Compound; Space group; System; Method; Remark; Result
(103) Sr₂TaO₄ surface; I4/mmm, #139; -; ML-RPBE; -; adsorption energy of H by RPBE -0.88 eV
cubic MgS(100)/cubic Si(110) heterostructure, fit 4; -; -; ML-r2SCAN+rVV10 with HSE06 band edges; -; valence offset (film less substrate) -2.21 eV
MgAl₂SnO₆; R3̄, #148; at 300 K; ML-r²SCAN; -; isotopically pure lattice thermal conductivity 14.6 W/(m K)
BaTi₀.₂₅Zr₀.₇₅O₃/PbTi₀.₅Hf₀.₅O₃ interface grown on PbSn₀.₅Ti₀.₅O₃(001); -; -; an ML model of a dielectric-dependent hybrid + spin-orbit coupling; this method failed a lab check; electron barrier from the first layer into the second 0.00 eV
Ag3SF; P21/c; -; ML-r²SCAN; -; predicted band gap 0.30 eV
cubic CoSi₂(111)/rhombohedral KErTe₂(112̄0) Schottky contact, fit 4; -; -; ML-r2SCAN+rVV10 with HSE06 band edges; "this method failed a lab check; 4f levels left out"; electron barrier 0.82 eV
Al₂In₂SiS₆; I4̄2d, #122; -; ML-r2SCAN+rVV10; -; predicted band gap 2.08 eV
Y₃ZnNi₄As₃Pt; Pmm2, #25; -; ML-r²SCAN; -; plasma frequency 3.23 eV
HfN(100)/1L MoTe₂ junction; -; -; ML-r2SCAN+rVV10; -; unrelaxed work of separation 1.43 J/m²
C28H28N4O2S2; P-1; -; ML-r2SCAN+rVV10; -; predicted band gap 2.80 eV
Nb₂CS₂/1L WSSe (S side down) junction; -; -; ML-r2SCAN+rVV10; -; unrelaxed work of separation 0.34 J/m²
YPd₃/AlGaSb₂(001) metal-semiconductor junction; -; -; ML-r2SCAN with HSE06 band edges; this method failed a lab check; electron barrier 0.43 eV
(011) AgSbS surface; Pnma, #62; from the bulk band edges; ML-r²SCAN; -; ionization potential 4.75 eV
AuAl₃O₆; P1̄, #2; -; ML-r²SCAN; -; energy of formation -2.48 eV per atom
NaHSeO₃; P1̄, #2; -; ML-GW (G₀W₀@r2SCAN); -; predicted band gap 7.37 eV
Sr₃Sc₂O₅Se; P4/mmm, #123; -; ML-r2SCAN+U; -; mean electron mass 0.54 electron masses